## Ba2PuPoO6 in I-4, No. 82
ML-r2SCAN+U results
G-modulus: 47 GPa

## ScRu/GaAs(001) metal-semiconductor junction
ML-r2SCAN with HSE06 band edges results
remark: this method failed a lab check
φ_Bn: 0.4 eV